Estimated by a model fitted to DFT

wurtzite AlN (P63mc), Sr on Al's site next to Y on Al's site
functional: ML-estimated HSE06
binding energy (positive if they attract) (Sr_Al(0) + Y_Al(0) → Sr_Al–Y_Al(0)): 0.05 eV

monoclinic ZrO2, defect pair of a C atom occupying an O lattice site and a W atom occupying a Zr lattice site
functional: ML-HSE06
remark: shallow levels aren't counted
transition level below conduction band (-1/-2): 0.54 eV